Note: every value here is a machine-learned estimate of the named method's result; none was calculated or measured. Some random noise has been added.

At the ML-r²SCAN level, the dopant segregation energy for a single Sb atom replacing Si at the boundary between SiGe(110) and a film of Pt (fcc) (remark: an idealized interface) is about -1.3 eV.
Entry for Na on Si's site next to interstitial Pd in ZrSiO4 (I41/amd): ML-HSE06 binding energy (neutral defects, > 0 is attractive) = about 6.7 eV.
In ML-HSE06, the binding energy (positive if they attract) (between neutral defects) associated with Sb on Zr's site next to interstitial Co in monoclinic ZrO2 (P21/c) is 0.9 eV.
Q: What is the ML-r²SCAN relaxed work of separation for Cd(0001) on ZrO₂(111) (baddeleyite type) with 12.1 atoms of B per square nanometre where the two meet (remark: not checked against measurements)? A: 0.4 J/m^2.
Note that the ML-HSE06 Eb (neutral defects, positive means attraction) for a cobalt-for-hafnium substitution paired with hydrogen at an interstitial site in o-hafnia (No. 29) is 5.8 eV.
Evaluating the segregation energy (energy change on moving the dopant from inside the semiconductor to its most stable interface site) for the NiSi/Ge(110) heterointerface hosting substitutional Zn on the Ge site (remark: an idealized interface) with ML-r²SCAN gives -0.6 eV.
